Approximate values: calculated results with some random noise added.

The value we adopt for the approximate HSE06 with spin–orbit coupling VBO (Zn0.1875Cd0.375Mg0.4375S − Zn0.125Cd0.125Mg0.75S) of a Zn0.1875Cd0.375Mg0.4375S/Zn0.125Cd0.125Mg0.75S heterostructure, (001) orientation, at the in-plane lattice constant of ZnSe is 0.39 eV.
For Si on Hf's site next to Ti on Hf's site in monoclinic HfO2 (P21/c), we find the approximate DFT-HSE06 complex binding energy (positive = bound) for (Si_Hf–Ti_Hf)′′ formed from Si_Hf′ + Ti_Hf′ to be 0.32 eV.
System: W on Hf's site next to interstitial O in HfZrO4 (Pc, an ordered alloy); functional: approximate DFT-r2SCAN; complex binding energy (positive = bound) for (W_Hf–O_i)′ formed from W_Hf^{•} + O_i′′: 0.82 eV.
Checked the approximate r2SCAN (Ansatz, on a learned potential's structure, mesh ang: 32) segregation energy per defect for a Σ11(332) grain boundary in Mo with O for its roomy atom and S for its tight atom and got -1.82 eV.
As for the AlN/GaN(0001) heterojunction with an interfacial Bi_N defect (2.85×10¹⁴ per cm²), the partitioning energy (bulk AlN minus bulk GaN) with approximate DFT-r2SCAN comes out at about 2.1 eV.
What does approximate DFT-r2SCAN give for the free energy of grain boundary segregation of Au with Te in solid solution (700 K)? -0.55 eV.
